1. La6In2Zn [P-62m, hexagonal]: ML-DFT (r2SCAN) transverse sound velocity 1.57 km s⁻¹